# Predictions of a model fitted to DFT

ML-r²SCAN with HSE06's shift gives 61.4SiO2-13.6Nb2O5-25SrO glass (mol%) (remark: a learned potential made the glass; this method failed a lab check) an estimated E_Tauc of 4.73 eV.

ML-r²SCAN gives GdLa3V4O16 (C2) (at 300 K) a lattice thermal conductivity κ_pure of isotopically pure material of 4.0 W/m-K.

ML-r²SCAN gives Tm3Co2Si3 (Cmcm) a shear modulus μ of 78 GPa.

ML-r²SCAN+rVV10 gives HfN(100) with an YIr2(111) overlayer (remark: this method failed a lab check) an ideal work of separation of 3.08 J m-2.

ML-HSE predicts that gadolinium replacing silver in AgInSeS (Cc) (remark: further charges may be stable; 4f levels left out) has a charge-state transition level (+/0) referenced to the VBM of 1.22 eV.

ML-HSE06 with spin–orbit coupling gives the Ga0.25In0.75As/In0.75Ga0.25As0.8125P0.1875 heterojunction grown on GaSb(001) (remark: this method failed a lab check) a conduction band offset (In0.75Ga0.25As0.8125P0.1875 relative to In0.75Ga0.25As) of 0.09 eV.

ML-r²SCAN+rVV10 predicts that 83GeO2-17TiO2 glass (mol%) (remark: a learned potential made the glass) has a formation energy per atom of -1.96 eV atom⁻¹.

ML-r²SCAN gives Co in Mo at 500 K a Gibbs energy of GB segregation of -1.07 eV.

ML-r²SCAN predicts that Sc3AgN (P4/mbm) has an estimated band-gap energy of 0.00 eV.

ML-r²SCAN+rVV10 with HSE06 band edges gives monolayer GaS on PdBi2 (remark: this method failed a lab check) an n-type Schottky barrier of 0.38 eV.

ML-r²SCAN+rVV10 with HSE06 band edges predicts that Pm-3m ScPt3(110) on P-3m1 SrMg2Sb2(10-11), fit 2 (remark: this method failed a lab check) has an n-type Schottky barrier of 0.72 eV.

ML-r²SCAN gives Ba4Sr3Au (P4/mmm) an estimated band-gap energy of 0.00 eV.

ML-r²SCAN predicts that the largely disordered Pb/amorphous HfSiO4 interface (remark: a learned potential made the glass; this method failed a lab check) has an effective work function (EWF) of 4.22 eV.

an ML model of a dielectric-dependent hybrid with spin–orbit coupling predicts that the SrGeO3/LaAlO3 heterojunction grown on SrTiO3(001) (remark: this method failed a lab check) has a valence band offset (SrGeO3 relative to LaAlO3) of -0.01 eV.

ML-r²SCAN+rVV10 gives the (001) face of Rb2BaO2 (P21/c) an ionisation energy of 1.80 eV.

ML-r²SCAN+rVV10 predicts that ScIn3Se6 (R3m) has an estimated band-gap energy of 0.66 eV.